Surrogate-model predictions

Compound, Symmetry, Case, Theory, Result
monoclinic hafnium oxide, "P2_1/c, No. 14", nitrogen–barium complex (N_i–Ba_Hf), estimated HSE06, E_bind (energy cost of separating the pair) for (Ba_Hf–N_i)⁺¹ from Ba_Hf⁻¹ + N_i⁺² 1.99 eV
3C-silicon carbide, -, pair made of a vanadium-on-carbon substitution and a lithium-on-carbon substitution, ML-HSE06, E_bind (energy cost of separating the pair) for neutral pair from neutral constituents 2.11 eV
α-alumina, -, lanthanum–iron complex (La_Al–Fe_Al), surrogate HSE06, E_bind (energy cost of separating the pair) for (Fe_Al–La_Al)⁻¹ from Fe_Al⁻¹ + La_Al⁰ 0.27 eV
monoclinic zirconia, "P2_1/c, No. 14", oxygen–lanthanum complex (O_i–La_Zr), ML-HSE06, E_bind (energy cost of separating the pair) for (La_Zr–O_i)⁻³ from La_Zr⁻¹ + O_i⁻² 0.16 eV
monoclinic gallium oxide, -, phosphorus–copper complex (P_Ga–Cu_Ga), ML-estimated HSE06, E_bind (energy cost of separating the pair) for (Cu_Ga–P_Ga)⁺¹ from Cu_Ga⁻¹ + P_Ga⁺² 1.17 eV
quartz (silica), "P3_221, No. 154", phosphorus–lithium complex (P_Si–Li_Si), ML-HSE06, E_bind (energy cost of separating the pair) for neutral pair from neutral constituents 6.31 eV